Predictions of a model fitted to DFT for real and hypothetical materials.

compound, method, remark, density [g cm⁻³]
amorphous Si40Co40B14C6, ML-r2SCAN, a learned potential made the glass, 5.93
amorphous Mo82Mg18 oxide, ML-r2SCAN+rVV10, a learned potential made the glass, 4.59
amorphous Si69La23Co8 oxynitride with 45% N, ML-r2SCAN+rVV10, a learned potential made the glass, 4.01
amorphous As30Ge15Se30S25, ML-r2SCAN+rVV10, a learned potential made the glass, 3.81
amorphous (ZrO₂)₀.₇(MgO)₀.₃, ML-r2SCAN+rVV10, a learned potential made the glass, 4.96
amorphous Si₀.₆₄Ca₀.₃₆O₀.₈₇N₀.₅₁, ML-r2SCAN+rVV10, a learned potential made the glass, 2.84
amorphous (SnO₂)₀.₆₅₂(MgO)₀.₂₇₈(Ga₂O₃)₀.₀₇, ML-r2SCAN+rVV10, a learned potential made the glass, 5.81
Fe₅₉Co₂₃B₁₈ glass (at.%), ML-r2SCAN, a learned potential made the glass, 7.66